Machine-learning estimates for real and hypothetical materials.

Calculations on tetragonal Ru4LaGe6 (#121) with ML-r²SCAN yield a plasma frequency of 1.6 eV.